Output of a DFT surrogate for known or invented materials:

BiReO3 in P2/c, (010) surface by ML-RPBE -> E_ads(N) from RPBE 0.82 eV
(3 1 1)-oriented Cd7Ru9Sb8 surface in Fm-3m by ML-RPBE -> E_ads(S) from RPBE -1.60 eV